At the ML-r2SCAN meta-GGA level, SrCaCu(VO₄)₂ (space group P1̄) shows a gap to the next-higher conduction band in the same spin channel of 0.57 eV.
According to ML-r2SCAN meta-GGA, Na₃Ni₂Hg₂Pt₈Rh₈ (space group I4̄m2) has an unscreened Drude plasma frequency ħω_p of 3.57 eV.
At the ML-DD-r2SCANH with spin-orbit coupling level, Ca₂Ge₃O₈ (space group C2/m) shows a DD-r2SCANH minimum direct gap minus fundamental gap of 0.378 eV.
According to ML-r2SCAN meta-GGA, Sr7Sn(BO3)6 (space group R-3) has a refractive index of 1.71.